ML estimates for materials that may not exist (not first-principles results)

A Sr self-interstitial (Sr(i)) in LiSr2BiSe (#11) (defect formation energy minimized over growth conditions) was studied in ML-r²SCAN with HSE06 band edges (remark: further charges may be stable), where its E_form (EF at midgap) equals 1.76 eV.
Within ML-r²SCAN, quasi-harmonic to first order, Ru3Sn (#67) is found to have an average linear CTE at 300 K (r2SCAN) of 9.0 ppm/K.
Rb2ThF6 (P-62m) was studied in ML-r2SCAN, where its ε_inf equals 2.28.
the a-ZrO2/crystalline V3MoN4 interface, interfacial oxygen 2 nm⁻² was studied in ML-r2SCAN (remark: a learned potential made the glass), where its work of separation W_sep without relaxation equals 3.17 J/m2.
Within ML-r²SCAN+U, GdCrO4 (#98) is found to have a conduction-band effective mass of 4.0 m0.
an Al3Sc (111)/CaO (001) stack was studied in ML-r²SCAN+rVV10 (remark: this method failed a lab check), where its work of interfacial separation per unit area equals 0.86 J/m2.
Within ML-r2SCAN, a neutral missing N atom (v(N)) in Y5HfN4 (#12) (nitrogen-rich environment) is found to have an E_form of 4.37 eV.
the Pt3Ga/ZnO (0001) interface was studied in ML-r²SCAN with HSE06 band edges (remark: this method failed a lab check), where its n-type Schottky barrier equals 0.47 eV.
Within ML-r2SCAN, BaRu4Sn6 (#121) is found to have an E_form of -0.23 eV/atom.
Within ML-r²SCAN+rVV10, Bi2MoO6 (110)/ZnCl2 (110) (remark: this method failed a lab check) is found to have an interface separation energy of 0.65 J/m2.
Within ML-HSE06, a N self-interstitial (N(i)) in ZnSiN2 (#33) (remark: further charges may be stable) is found to have an acceptor ionization energy (0/-) of 2.90 eV.
Cs2KNaS2 (Ibam) was studied in ML-r²SCAN+rVV10, where its conduction-band effective mass equals 0.35 m0.